AlBO2Se (Cmc21) (at 300 K) was studied in ML-r2SCAN, where its κ_lat without phonon-isotope scattering equals 13 W/(m·K).

EuSn26Si26Se (R3m) was studied in ML-r2SCAN, where its formation energy from the elements equals 0.1 eV per atom.

Within ML-r2SCAN+rVV10, Pt(111) deposited on rock salt-type CaO(001) (remark: this method failed a lab check) is found to have a work of separation (WoS) of 1.2 J/m^2.

melt-quenched amorphous 76.7ZrO2–11.1La2O3–12.2HfO2 (mol%) was studied in ML-r2SCAN+rVV10 (remark: a learned potential made the glass), where its elastic modulus equals 125 GPa.

A lutetium antisite on the copper site (LuCu) in CuLu2O4 (Pnma, orthorhombic) was studied in ML-DD-RSH-CAM (remark: further charges may be stable), where its trap level Et − Ev (0/+1) equals 3.5 eV.

Within ML-r2SCAN with HSE06's shift, melt-quenched amorphous (TeO2)0.86(MgO)0.14 (remark: a learned potential made the glass; this method failed a lab check) is found to have a predicted optical band gap Eg from the Tauc plot of 3.6 eV.

A sulfur antisite on the arsenic site (SAs) in Al5As3S3 (Pmm2, orthorhombic) was studied in ML-HSE06 (remark: further charges may be stable), where its trap level Et − Ev (0/+1) equals 2.3 eV.

Within ML-BEEF-vdW, on RPBE's structures, a (101) slab of AuFe (P4/mmm, tetragonal) is found to have a BEEF-vdW adsorption energy of HCOO of -1.5 eV.